Surrogate-model predictions for real and hypothetical materials

compound	symmetry	functional	electron effective mass along c [mₑ]
CrOs2ClF16	No. 74	ML-DFT (r2SCAN)	26.3